Task: estimate the ML-DFT (r2SCAN) result for the (121) surface plane of Sc₄CuAlSi₄ (P4/m).
Answer: surface energy 1.5 J/m²

Q: What does an ML model of the study of adsorption in HSE06 (starting from r²SCAN's structures) give for the (001) surface plane of PrMoAu (C2/m)?
A: The adsorption energy of COOH by HSE06 is -1.7 eV.

Q: What does ML-r²SCAN+U give for Ni₂W₂O₉ (Cmc2₁)?
A: The hole mass is 7 m_e.

Q: What does ML-DFT (r2SCAN) give for Ca₅Lu₅NbO₁₅ (Cmcm)?
A: The electronic permittivity is 3.7.

Q: What does ML-DFT (r2SCAN) give for the Sn–Pd exchange defect in Pd₅Sn₃ (I4/mcm) (charge: 0)?
A: The energy to exchange two nearby atoms is 1.5 eV.

Task: estimate the ML-DFT (r2SCAN) result for the (001) surface plane of PrGaGe (I4₁/amd).
Answer: surface energy 0.9 J/m²

Q: What does ML-DFT (r2SCAN) give for amorphous Si70Ca30 oxynitride with 44% N (remark: a learned potential made the glass)?
A: The static dielectric constant is 9.

Q: What does ML-hybrid DFT (HSE06) give for a substitutional F impurity at the O site in Ba₄Nb₆O₁₉ (I23) (remark: further charges may be stable)?
A: The transition level above valence band (+1/0) is 3.1 eV.